| crystal | space group | system | method | remark | result |
|---|---|---|---|---|---|
| Ga3MgCa | Cmcm | - | ML-DFT (r2SCAN) | - | bulk modulus 54 GPa |
| ZnLuAsTe | P3m1 | - | ML-DFT (r2SCAN) | - | shear modulus 29.8 GPa |
| amorphous Mo33Al32Ti22La13 oxide | - | - | ML-r²SCAN+rVV10 | a learned potential made the glass | Young's modulus 84 GPa |
| GaBa5KN3F5 | Pnma | - | ML-DFT (r2SCAN) | - | hole mass 3.20 m_e |
| Nb2O5 | C2/c | (001) surface | an ML model of the study of adsorption in HSE06+D4 (starting from r²SCAN's structures) | - | adsorption energy of OH by HSE06+D4 1.94 eV |
| interface of In0.125Ga0.875As with AlAs0.5625Sb0.4375, coherently strained to (001)-oriented GaAs | - | - | ML-HSE06+SOC | this method failed a lab check | electron barrier from the first layer into the second 0.19 eV |
| HfO2 (110) (polar orthorhombic hafnia type)–Co (0001) interface | - | - | ML-r²SCAN+rVV10 with HSE06 band edges | - | electron barrier 2.76 eV |
| AlGaSe2Br2 | I222 | T = 300 K | ML-DFT (r2SCAN) | - | isotopically pure lattice thermal conductivity 1.77 W/(m K) |
| amorphous Te20As12Se68 | - | - | ML-r²SCAN with HSE06's shift | a learned potential made the glass; this method failed a lab check | estimated Tauc gap 1.11 eV |
| Cmcm TaB(010) on P3221 CaIr2P2(10-10) | - | - | ML-r²SCAN+rVV10 with HSE06 band edges | this method failed a lab check | electron barrier 0.44 eV |
| Hf4Ga2CTe | P-3m1 | - | ML-DFT (r2SCAN) | - | formation energy -0.66 eV per atom |
| Co2SrBaCl2O4 | P2_1 | - | ML-hybrid DFT (HSE06) | - | estimated band gap 3.04 eV |